Values estimated by a neural network for real and hypothetical materials

ML-r²SCAN+rVV10 gives the (211) surface of Ta3Cd in Pm-3n a work function of 4.1 eV.